A fitted model's guesses for possibly hypothetical materials (not simulated directly)

Calculations on the (100) surface of Dy5Y10Mg3Se18 (P2_1/m, no. 11) with ML-DFT-r2SCAN yield a specific surface energy of 0.55 J m⁻². With ML-DFT-r2SCAN, we obtain for the (001) surface of rubidium orthosilicate (Rb4SiO4) (I-4, no. 82) a specific surface energy of 0.29 J m⁻².